* Ta5Cr4C [P4/mmm]: ML-DFT (r2SCAN) elastic modulus c11 399 GPa
* La6RhCl10 [P-1]: ML-r²SCAN+rVV10 elastic modulus c11 41 GPa
* IrCa3 [Im-3]: ML-DFT (r2SCAN) elastic modulus c11 62 GPa
* La2Fe4CuZn3 [P-4m2]: ML-DFT (r2SCAN) elastic modulus c11 124 GPa
* MgZn2S3 [Cc]: ML-DFT (r2SCAN) elastic modulus c11 116 GPa
* SrSnO2 [P2_1/c]: ML-DFT (r2SCAN) elastic modulus c11 79 GPa
* HfNiIr2 [P4/mmm]: ML-DFT (r2SCAN) elastic modulus c11 394 GPa
* Th7Cu3 [P6_3mc]: ML-DFT (r2SCAN) elastic modulus c11 104 GPa
* LiCoSn2F12 [P-4m2]: ML-r²SCAN+U elastic modulus c11 85 GPa
* Y3TaO7 [Cmcm]: ML-DFT (r2SCAN) elastic modulus c11 281 GPa
* La5SnGe2 [I4/mcm]: ML-DFT (r2SCAN) elastic modulus c11 87 GPa
* MgPSiO5 [P1]: ML-r²SCAN+U elastic modulus c11 127 GPa